Estimates from a network trained on simulations for known or invented materials (not calculations):

| Formula | Space group | System | Method | Remark | Result |
|---|---|---|---|---|---|
| Ti-ended Ti3SiC2(0001)/Ir(111) interface | - | - | ML-r²SCAN+rVV10 | this method failed a lab check | work of separation 6.27 J/m² |
| Y3TmTlNiRh12 | Immm | - | ML-DFT (r2SCAN) | 4f levels left out | predicted band gap 0.00 eV |
| SrAl2As2O7 | R32 | at a temperature of 300 K | ML-DFT (r2SCAN) | - | isotopically pure lattice thermal conductivity 4.3 W/(m K) |
| Np18B3Sb47Pt2I2 | Pm | - | ML-r²SCAN+rVV10 | - | predicted band gap 0.00 eV |
| SrZr0.5Sn0.5O3/YSc0.5Lu0.5O3 on SrTiO3(001) | - | - | an ML model of a dielectric-dependent hybrid + SOC | this method failed a lab check | electron barrier from the first layer into the second 0.79 eV |
| Li17RhTa18O36 | P-3m1 | - | ML-DFT (r2SCAN) | without LO-TO splitting | top optical phonon 730 cm-1 |
| monolayer α-In2Se3 (tetrahedral In down) on NiSi2(110) | - | - | ML-r²SCAN+rVV10 with HSE06 band edges | this method failed a lab check | electron barrier 0.57 eV |
| aluminium thiophosphate | I-4 | point defect La_Al | ML-r²SCAN with HSE06 band edges | further charges may be stable | transition level above valence band (+1/0) 0.51 eV |